Values estimated by a neural network for materials that may not exist (not first-principles results).

Formula & Theory & Remark & Ideal work of separation [J/m2] \\
\hline
ditungsten boride (101) covered by rhodium (111) & ML-r2SCAN+rVV10 & this method failed a lab check & 5.51 \\
tantalum hemicarbide (011̄1) covered by aluminum (001) & ML-r2SCAN+rVV10 & this method failed a lab check & 3.07 \\
In(101) on ZrC(001) (rock salt structure) & ML-r2SCAN+rVV10 & this method failed a lab check & 1.61 \\
N-terminated ditantalum nitride (0001) covered by platinum (111) & ML-r2SCAN+rVV10 & this method failed a lab check & 2.25 \\
molybdenum disilicide (110) covered by indium (101) & ML-r2SCAN+rVV10 & this method failed a lab check & 1.75 \\
corundum-structured gallium oxide (011̄2) covered by lithium (110) & ML-r2SCAN+rVV10 & this method failed a lab check & 2.28 \\
yttrium oxide (110) covered by AgMg (110) & ML-r2SCAN+rVV10 & this method failed a lab check & 1.09 \\
Mg-terminated potassium magnesium fluoride (001) covered by gold (111) & ML-r2SCAN+rVV10 & this method failed a lab check & 0.48 \\